Surrogate-model predictions

With ML-predicted HSE, we obtain for a Lu–N defect pair (Lu(Hf)–N(O)) in ferroelectric orthorhombic HfO2 a pairing energy for Lu(Hf)′ + N(O)^••• -> (Lu(Hf)–N(O))^•• (positive = bound) of 0.68 eV.

Calculations on the complex formed by substitutional Bi and interstitial vanadium in C (space group Fd-3m) with estimated HSE yield a pairing energy for neutral defects (positive = bound) of 3.23 eV.

With ML-predicted HSE, we obtain for a C–Sn defect pair (C(O)–Sn(Zn)) in wurtzite ZnO (space group P63mc) a pairing energy for neutral defects (positive = bound) of 2.46 eV.

With surrogate HSE, we obtain for a C–Sc defect pair (C(O)–Sc(Al)) in α-Al2O3 a pairing energy for C(O)′ + Sc(Al)^× -> (C(O)–Sc(Al))′ (positive = bound) of 0.21 eV.

With ML-estimated HSE, we obtain for a Si–Ta defect pair (Si(Ge)–Ta(Ge)) in quartz-type GeO2 a pairing energy for Si(Ge)^× + Ta(Ge)^× -> (Si(Ge)–Ta(Ge))^× (positive = bound) of 0.11 eV.

With ML-HSE, we obtain for interstitial F next to interstitial H in zinc-blende GaAs (space group F-43m) a pairing energy for F(i)′ + H(i)^• -> (F(i)–H(i))^× (positive = bound) of 0.95 eV.

With surrogate HSE, we obtain for interstitial Cl next to interstitial vanadium (V, which isn't a vacancy) in diamond cubic Si (space group Fd-3m) a pairing energy for E_F at the CBM (positive = bound) of 1.41 eV.

Calculations on a Ga–Sc defect pair (Ga(Sn)–Sc(Sn)) in cassiterite (SnO2) with ML-HSE yield a pairing energy for neutral defects (positive = bound) of 0.81 eV.

Calculations on a Be–Sn defect pair (Be(B)–Sn(B)) in h-BN (space group P63/mmc) with estimated HSE yield a pairing energy for Be(B)′ + Sn(B)^• -> (Be(B)–Sn(B))^× (positive = bound) of 1.16 eV.

Calculations on Li on Si's site next to interstitial F in α-quartz SiO2 (space group P3221) with surrogate HSE yield a pairing energy for Li(Si)′ + F(i)′ -> (Li(Si)–F(i))′′ (positive = bound) of 0.83 eV.

Calculations on P on Ga's site next to a vacancy of Ga in β-Ga2O3 (space group C2/m) with surrogate HSE yield a pairing energy for Fermi level at the host's own trapped hole's level (positive = bound) of -0.68 eV.

Calculations on a B–N defect pair (B(Be)–N(i)) in wurtzite BeO (space group P63mc) with ML-predicted HSE yield a pairing energy for B(Be)^• + N(i)^•• -> (B(Be)–N(i))^••• (positive = bound) of -0.9 eV.